These calculated values have been blurred a little, so none is exact

{"formula": "monoclinic hafnia", "case": "defect pair of N on the O site and Lu on the Hf site", "xc": "approximate HSE06", "remark": "the host may rearrange around Lu_Hf–N_O(+4); N_O(+5) may not be converged", "binding energy of the complex for Lu(Hf)′ + N(O)••••• ⇌ (Lu(Hf)–N(O))•••• (energy released on pairing) [eV]": 1.42}